Machine-learning estimates, not calculations

Crystal	Theory	Work of separation [J/m²]
BaZrO3(110) (Pm-3m) covered by LaCuOSe(100) (P4/nmm)	ML-estimated r2SCAN+rVV10	0.97